# Properties predicted by machine learning (not first-principles results)

ML-r²SCAN run on hexagonal CaP₄O₁₁ [No. 182] finished: average linear thermal expansion coefficient at room temperature = 4.8 ×10⁻⁶ K⁻¹
ML-r²SCAN run on orthorhombic Fe₂Cr₉Li₇Na₇O₃₇ [No. 63], v_Cr⁰ defect, Cr-rich limit finished: formation enthalpy = 9.70 eV
ML-r²SCAN run on RuB₂–InAs(110) interface finished: energy per unit interface area = 1.43 J/m^2
ML-r²SCAN run on monoclinic Sc₅TeSe₅ [No. 12], (1 0 0)-oriented surface finished: E_surf = 0.45 J/m^2
ML-r²SCAN run on orthorhombic Bi₄Rh₂Sr [No. 70] (remark: without LO-TO splitting) finished: highest phonon wavenumber at q = 0 (without LO–TO splitting) = 186 cm-1
ML-r²SCAN+rVV10 run on P4/mbm Ta3B2(100) on R-3m Bi2Te2S(0001) (remark: this method failed a lab check) finished: W_sep = 2.18 J/m^2
ML-r²SCAN+rVV10 with HSE06 band edges run on spinel ZnCr₂O₄(100)/rhombohedral YOF(0001) junction, coincidence cell 3 finished: VBO (ZnCr₂O₄ relative to YOF) = 0.61 eV
ML-r²SCAN+rVV10 with HSE06 band edges run on δ-NbN(100)/foordite SnNb₂O₆(100) (remark: this method failed a lab check) finished: electron Schottky barrier = 0.37 eV